# Values estimated by a neural network for materials that may not exist (not simulated directly)

- Sr3Ag2Zn2N4 [P21/c]: ML-r2SCAN elastic constant (C13) 49 GPa
- GdRhO3 [Pnma]: ML-r2SCAN+U elastic constant (C13) 160 GPa
- PdCr₅S₈ [P2/m]: ML-r2SCAN elastic constant (C13) 52 GPa
- Y₅Te₈ [C2/m]: ML-r2SCAN+rVV10 elastic constant (C13) 24 GPa
- Sr2Ag3Sn4 [Fmm2]: ML-r2SCAN elastic constant (C13) 39 GPa
- UO₂Br [Cmcm]: ML-r2SCAN+rVV10 elastic constant (C13) 21 GPa
- Rh3V8 [R-3]: ML-r2SCAN+rVV10 elastic constant (C13) 152 GPa
- AuIrPt [Imm2]: ML-r2SCAN elastic constant (C13) 192 GPa
- Ti2Pd2Ni2GaAl [P-4m2]: ML-r2SCAN elastic constant (C13) 167 GPa
- InNi2PtN [P4/mmm]: ML-r2SCAN elastic constant (C13) 139 GPa
- C24H24FeN6O4 [P-1]: ML-r2SCAN+rVV10 elastic constant (C13) 14 GPa
- NiCu6P [P4/mmm]: ML-r2SCAN elastic constant (C13) 144 GPa
- TiTa₄Ir₅ [P4/mmm]: ML-r2SCAN elastic constant (C13) 209 GPa
- HoZrTa₂ [P6/mmm]: ML-r2SCAN elastic constant (C13) 78 GPa
- MgCo3Fe2 [P4/mmm]: ML-r2SCAN elastic constant (C13) 97 GPa
- IrAg₂Zn₃ [Cmmm]: ML-r2SCAN elastic constant (C13) 126 GPa
- BaBON [Cc]: ML-r2SCAN elastic constant (C13) 45 GPa
- Al5As3Se3 [Pmm2]: ML-r2SCAN elastic constant (C13) 37 GPa
- Sr₂ScCu₂NbO₈ [P4/mmm]: ML-r2SCAN elastic constant (C13) 73 GPa
- Zr8CuRh2 [C2/m]: ML-r2SCAN elastic constant (C13) 86 GPa
- BaPt₅O₈ [P4/m]: ML-r2SCAN elastic constant (C13) 132 GPa
- Sr2BeGa3 [Pmm2]: ML-r2SCAN elastic constant (C13) 26 GPa
- Ti2LaO5 [C2]: ML-r2SCAN+U elastic constant (C13) 114 GPa
- Li₂AlCd₂GaS₆ [P1̄]: ML-r2SCAN+rVV10 elastic constant (C13) 28 GPa